Machine-learning estimates, not calculations

Crystal  Method  Remark  Work of interfacial separation [J m⁻²]
Nb$_{5}$Se$_{4}$ (100) with a Ti$_{2}$C (110) overlayer  ML-predicted r2SCAN+rVV10  -  2.4
SrTl (110) with a V$_{3}$B$_{2}$ (201) overlayer  ML-predicted r2SCAN+rVV10  -  2.3
Pm-3m YPd3(111) on Pn-3m Cu2O(111)  ML-predicted r2SCAN+rVV10  this method failed a lab check: work of separation  2.8
SiSe$_{2}$ (010) with a NdMg$_{2}$ (110) overlayer  ML-predicted r2SCAN+rVV10  this method failed a lab check: work of separation  1.4
TiAl (110) with a NdCd (110) overlayer  ML-predicted r2SCAN+rVV10  -  2.2
Fm-3m Au(111) on P-3m1 Ti2O(0001)  ML-predicted r2SCAN+rVV10  -  4.6
Co$_{2}$MnSi (111) with a Mo$_{3}$Ga (111) overlayer  ML-predicted r2SCAN+rVV10  -  5.5
P-3m1 CaMg2Bi2(0001) on Pnma Sr2Ge(010)  ML-predicted r2SCAN+rVV10  -  1.1
CaZnF$_{4}$ (001) with a Nb$_{3}$Pt (110) overlayer  ML-predicted r2SCAN+rVV10  this method failed a lab check: work of separation  1.8
AgCl (100) with a Cu (100) overlayer  ML-predicted r2SCAN+rVV10  this method failed a lab check: work of separation  1.3
Cu (100) with an YZn (110) overlayer  ML-predicted r2SCAN+rVV10  -  2.9
WSe$_{2}$ (0001) with a HfIr$_{3}$ (100) overlayer  ML-predicted r2SCAN+rVV10  this method failed a lab check: work of separation  1.6